Within ML-DFT (r2SCAN), a solid solution of vanadium in ruthenium at a temperature of 600 K is found to have a free energy change per solute atom on segregation from the bulk to grain boundaries of -0.18 eV.